Rough figures, taken from calculations and perturbed at random

Crystal, Symmetry, System, Method, Remark, Result
α-Al2O3, -, F on O's site next to Ge on Al's site, approximate HSE06, some electrons of F_O–Ge_Al(-3) may be the host's own, 0/-3 ionization level above the VBM 7.66 eV
wurtzite GaN, P63mc, Mn on Ga's site next to interstitial Li, approximate HSE06, -, binding energy (positive if they attract) (Mn_Ga(0) + Li_i(+1) → Mn_Ga–Li_i(+1)) 0 eV
anatase TiO2, -, Y_Ti-V_O pair, approximate HSE06, Y_Ti–v_O(+1) is lower with its parts further apart, binding energy (positive if they attract) (Fermi level at mid-gap) 0.16 eV
"Hf0.5Zr0.5O2 in hafnia's polar orthorhombic form, with Hf and Zr in alternate (001) planes", -, nearest-neighbor pair of an oxygen atom at an interstitial site and substitutional silicon on the hafnium sublattice, approximate HSE06, -, location of ε(0/-2) above the valence band edge 2.31 eV
polar orthorhombic HfO2, -, F_O substitutional defect directly beside a single Y atom replacing Hf, approximate HSE06, the host may rearrange around Y_Hf(+1), binding energy (positive if they attract) (Fermi level at the host's own trapped hole's level) 0.42 eV
"crystalline InGaZnO4, with Ga and Zn ordered in rows", -, tungsten at an indium site, approximate HSE06, W_In(+3) may not be converged, thermodynamic +3/+2 level above the valence band 2.01 eV
BN, P63/mmc, "vacancy-mediated S_N (V_N partner) in charge state +2, hexagonal", approximate r2SCAN, "The guest and the vacancy have formal charges of one sign, so they may repel, and be kept together only by the definition; At the highest saddle the closed shell isn't the lowest electronic state", kinetic barrier to long-range diffusion (in all three dimensions) 4.93 eV
silicon, -, Na interstitial beside an Au_Si substitution, approximate HSE06, -, (-1/-2) level measured from the valence band maximum 1.38 eV
GaAs, F-43m, "interstitial H in charge state -1, zinc-blende", approximate r2SCAN, -, activation energy for migration (in all three dimensions) 1.26 eV
AlN, P63mc, "-1 state of H_int, wurtzite", approximate r2SCAN, -, migration barrier (along [0 0 1]) 1.67 eV
"zircon, ZrSiO4", -, "interstitial Co atom carrying total charge +1, unpaired electrons: 2", approximate HSE06, "By the program's test, r2SCAN's top is a crossing of two electronic states, and not a smooth saddle", migration barrier (along [0 0 1]) 0.34 eV
diamond, -, Mg_C substitutional defect as a nearest neighbour of an empty C lattice site, approximate HSE06, -, thermodynamic -1/-2 level above the valence band 3.26 eV
4H-SiC, P63mc, P_C-S_C pair, approximate HSE06, -, "energy lowering upon pairing, P_C(+1) + S_C(0) + e⁻ → P_C–S_C(0) -0.09 eV"
Ge, Fd-3m, "Ca migration by the interstitial mechanism, diamond-cubic, charge +2", approximate r2SCAN, -, migration energy (in all three dimensions) 0.91 eV
cubic Y2O3, Ia-3, one Al atom in place of a host Y atom as a nearest neighbour of substitutional F on the O site, approximate HSE06, -, +2/+1 charge-state transition energy above the VBM 0.58 eV
β-Ga2O3, -, nearest-neighbor pair of the O vacancy and a Sn_Ga substitution, approximate HSE06, Sn_Ga–v_O(+3) has rearranged away from the named sites, position of the +3/+1 level above the VBM 2.27 eV